Estimates for ideal, clean interfaces

Within ML-predicted r2SCAN+rVV10, a rhombohedral Ti5Al2C3(0001)/cubic Cu3Au(110) stack is found to have a work of separation of 3.97 J/m².